ML-DFT (r2SCAN) gives ScPtPdSb (F-43m) an average sound speed v_avg of 1.6 km s⁻¹. ML-r²SCAN+U gives CaFeYO4 (No. 2) an average sound speed v_avg of 4.1 km s⁻¹. ML-r²SCAN+U predicts that Al3O4 (No. 8) has an average sound speed v_avg of 5.9 km s⁻¹. ML-DFT (r2SCAN) gives PtFePd6 (No. 123) an average sound speed v_avg of 2.5 km s⁻¹. ML-DFT (r2SCAN) predicts that ScZr2Pt2 (No. 127) has an average sound speed v_avg of 2.3 km s⁻¹. ML-DFT (r2SCAN) gives NiAuSi (P21/m) an average sound speed v_avg of 2.1 km s⁻¹. ML-DFT (r2SCAN) gives Sc4MgCo5 (P4/mmm) an average sound speed v_avg of 3.8 km s⁻¹. ML-DFT (r2SCAN) gives Ba2BiGaO6 (No. 166) an average sound speed v_avg of 3.0 km s⁻¹. ML-DFT (r2SCAN) gives TiHfSn (Pnma) an average sound speed v_avg of 2.6 km s⁻¹. ML-DFT (r2SCAN) gives Ni2NbUS4 (P-6m2) an average sound speed v_avg of 3.2 km s⁻¹. ML-DFT (r2SCAN) gives YCrGe2 (Cmcm) an average sound speed v_avg of 2.9 km s⁻¹. ML-DFT (r2SCAN) gives Mg4Mn3Co7Se15 (No. 8) an average sound speed v_avg of 2.5 km s⁻¹.